| formula | space group | functional | electron effective mass m_e* along the c direction [m_e] |
|---|---|---|---|
| monoclinic NiPr2SrO5 | C2 | ML-r2SCAN+U | 0.80 |
| orthorhombic Sn2ScBiBa2O9 | Cmmm | ML-r2SCAN | 0.55 |